Estimates for ideal, clean interfaces

[ML-estimated r²SCAN+rVV10] interface between Ag (111) and Li3PO4 (010) (remark: this method failed a lab check: a work of adhesion's change between two substrates): ideal work of separation (W_sep) = 0.53 J m-2
[ML-estimated r²SCAN+rVV10] P63/mmc Pt2B (0001)/Fm-3m PmPo (100) interface: separation work = 2.43 J m-2
[ML-estimated r²SCAN+rVV10] Fm-3m ZrB12(100) on Pnma MoGe2(101): separation work = 2.6 J m-2
[ML-estimated r²SCAN+rVV10] Fm-3m Co2MnGe (100)/P6/mmm LaCu2 (10-11) interface: separation work = 3.31 J m-2
[ML-estimated r²SCAN+rVV10] Pna21 ZnGeN2 (010)/C2/m As2Te3 (001) interface: separation work = 0.6 J m-2
[ML-estimated r²SCAN+rVV10] Pm-3m Ti3AlC (100)/Cmcm TiSi2 (001) interface: separation work = 2.99 J m-2
[ML-estimated r²SCAN+rVV10] Pm-3m LaZn (100)/Pm-3m BaNbO3 (100) interface: separation work = 2.4 J m-2
[ML-estimated r²SCAN+rVV10] P6422 TaSi2 (10-10)/I4/mmm Sr3Ti2O7 (001) interface (remark: this method failed a lab check: work of separation): separation work = 1.88 J m-2
[ML-estimated r²SCAN+rVV10] Pnma PdGe (011)/P63/mmc Ti (10-10) interface: separation work = 3.37 J m-2
[ML-estimated r²SCAN+rVV10] P63/mmc Mg(10-10) on I-42m Cu2CdSnTe4(101) (remark: this method failed a lab check: work of separation): separation work = 1.17 J m-2
[ML-estimated r²SCAN+rVV10] Pnma SrRuO3(010) on P-3m1 Ni2In3(10-10): separation work = 2.25 J m-2
[ML-estimated r²SCAN+rVV10] Fm-3m Pt (111)/P4/nmm HfSiS (001) interface: separation work = 1.89 J m-2
[ML-estimated r²SCAN+rVV10] Pm-3m ZrRh3 (100)/Im-3m W (100) interface: separation work = 5.98 J m-2
[ML-estimated r²SCAN+rVV10] Fd-3m MgCu2 (100)/I41/amd WB (001) interface: separation work = 3.24 J m-2
[ML-estimated r²SCAN+rVV10] F-43m Li2AgSb (100)/P212121 Rb2S5 (001) interface: separation work = 0.83 J m-2
[ML-estimated r²SCAN+rVV10] Fd-3m TiW (100) [bcc (100)]/Pm-3m TiRe (110) interface: separation work = 4.81 J m-2
[ML-estimated r²SCAN+rVV10] C2/m Y2Si2O7 (010)/R-3m Al4C3 (0001) interface: separation work = 1.15 J m-2
[ML-estimated r²SCAN+rVV10] Fm-3m Pt (111)/Cmcm YGe (010) interface: separation work = 3.78 J m-2
[ML-estimated r²SCAN+rVV10] Fm-3m Th(100) on F-43m GaAs(110) (remark: this method failed a lab check: work of separation): separation work = 2.05 J m-2
[ML-estimated r²SCAN+rVV10] P63/mmc Os(0001) on Pbcn MgTe2O5(001) (remark: this method failed a lab check: work of separation): separation work = 1.01 J m-2
[ML-estimated r²SCAN+rVV10] C2/m Ta2Te3 (20-1)/R-3m Ge4As2Te7 (0001) interface (remark: this method failed a lab check: work of separation): separation work = 0.25 J m-2
[ML-estimated r²SCAN+rVV10] Pnnm CuSe2(001) on Im-3m Fe(100): separation work = 2.51 J m-2
[ML-estimated r²SCAN+rVV10] Pbcn FeAl3Si2(001) on I4/mcm TiSb2(110): separation work = 2.21 J m-2
[ML-estimated r²SCAN+rVV10] Im-3m Fe(110) on Fm-3m ScSe(100): separation work = 1.98 J m-2